Every entry in this file is a machine-learned estimate of what the listed functional would return, not a calculated or measured result. Some random noise has been added.

The ML-estimated HSE06 functional places the neutral-pair binding energy (positive when the pair is more stable than its separate neutral parts) for Bi at a site normally held by P and F at a site normally held by P in adjacent positions in the zinc-blende InP lattice at 0.4 eV.
The table lists the ML-estimated HSE06 pair binding energy (neutral charge states, negative if unbound) for the nearest-neighbour pair of a single C atom replacing Ge and substitutional Pt on the Ge site in Ge (Fd-3m) as -0.12 eV.
The work of adhesion (energy per area to part the interface into relaxed surfaces, leaving the impurity where the energy is lower) obtained with ML-estimated r2SCAN+rVV10 for Sn(100) on Ti-ended Ti2GaC(0001) (211 MAX structure) with 8.2 atoms of N per square nanometre trapped beneath the film (remark: this method has passed no lab check, and failed one on pairs that react) is 1.3 J/m2.
What does ML-estimated HSE06 give for the pair stabilization energy (energy saved by combining two neutral defects into a neutral complex) of the As-on-N substitution paired with the H interstitial at nearest-neighbour distance in cubic BN? 0.46 eV.
ML-estimated HSE06 | a substitutional S atom and substitutional As in adjacent positions in the germanium lattice | binding energy (separated minus paired, all defects neutral) | 0.7 eV
With ML-estimated r2SCAN+rVV10, the work of adhesion (energy per area to part the interface into relaxed surfaces, leaving the impurity where the energy is lower) for Co(0001) bonded to Y2SiO5(001) (X2 oxyorthosilicate structure) with S impurities at 3.1e14 cm⁻² in between (remark: this method failed a lab check: a work of adhesion's change between two substrates) is 1.0 J/m².
At the ML-estimated HSE06 level, the association energy (energy released on pairing, with all species neutral) for a defect pair in cuprite Cu2O with the O monovacancy next to substitutional P on the Cu site is 1.7 eV.
The work of separation that ML-estimated r2SCAN assigns to Ti(0001) bonded to WC-ended ζ-Fe2N-type W2C(110) with 11.3 atoms/nm² of O in between (remark: not checked against measurements) is 3.7 J/m².
We consider In occupying one Zn site and the Br-on-O substitution in adjacent positions in the wurtzite ZnO lattice, for which the ML-estimated HSE06 pair dissociation energy (energy needed to split the neutral pair into isolated neutral defects) is about 0.4 eV.
The ML-estimated r2SCAN number for the segregation energy per atom (most stable interface position minus a position inside the semiconductor) of Te substituting for Ge at the Ge(111) face beneath a layer of TiGe2 (C54) (remark: an idealized interface) is -2.2 eV.
For reference, the ML-estimated HSE06 neutral complex binding energy for the C-on-Se substitution next to interstitial Cl in bulk 2H-WSe2 is 2.7 eV.
Entry for a pair of adjacent defects in Ge comprising the Pd_Ge substitutional defect and Cu at a site normally held by Ge: ML-estimated HSE06 neutral-pair binding energy = 0.6 eV.
In this work, the segregation energy (dopant energy at the best interface site minus that inside the semiconductor) for Bi on the Si sublattice where YIr meets Si(001) (remark: an idealized interface) at the ML-estimated r2SCAN level is -1.7 eV.
